Q: What does ML-HSE06 hybrid DFT give for the (010) facet of monoclinic C₆H₅BrN₂O (P2₁/c) (from the bulk band edges)?
A: The ionization potential (IP) is 6.2 eV.

Q: What does ML-r2SCAN+rVV10 give for the hexagonal YGa₂ (10-11)/hexagonal Tb (0001) interface (remark: this method failed a lab check)?
A: The work of separation W_sep is 2.4 J/m2.

Task: estimate the ML-r2SCAN+rVV10 result for monoclinic WCuCs₃S₅ (P2₁/m).
Answer: formation energy per atom -1.1 eV atom⁻¹

Q: What does ML-r2SCAN+rVV10 with HSE06 band edges give for orthorhombic ZrSi (010) deposited on cubic ZnGa₂O₄ (100) (remark: this method failed a lab check)?
A: The n-type Schottky barrier is 0.5 eV.

Q: What does ML-DD-RSH-CAM with spin-orbit coupling give for Zn4TiTe3O12 (Cm)?
A: The estimated electronic band gap is 5.6 eV.

Q: What does ML-r2SCAN+rVV10 give for tetragonal GaMgIO₆ (P4₂nm)?
A: The CBM effective mass is 0.4 mₑ.

Q: What does ML-r2SCAN with HSE06 band edges give for the V(P) defect in cubic Cu₃Y₃P₄ (I-43d) (remark: further charges may be stable)?
A: The (0/+) charge transition level above the VBM is 0.8 eV.

Q: What does ML-r2SCAN meta-GGA give for the (20-1) facet of monoclinic MoTaTi (C2/m)?
A: The nitrogen adsorption energy calculated with the r²SCAN functional is -2.8 eV.

Task: estimate the ML-r2SCAN+rVV10 result for amorphous Sb43As19Te24S14 (remark: a learned potential made the glass).
Answer: Young's modulus of elasticity 25 GPa

Task: estimate the ML-DD-RSH-CAM result for Mo on Sb's site in Sr2Sb2O7 (Imma) (remark: further charges may be stable).
Answer: (0/+) charge transition level above the VBM 3.2 eV

Q: What does ML-r2SCAN+rVV10 give for orthorhombic RhGdO₃ (Pnma) (temperature: 300)?
A: The isotope-pure κ_ph at T = 300 K, averaged over directions (BTE, r2SCAN) is 7 W m-1 K-1.

Task: estimate the ML-r2SCAN meta-GGA result for the (10-1) surface of Sr2NbN3 (C2/c).
Answer: surface formation energy 1.0 J/m2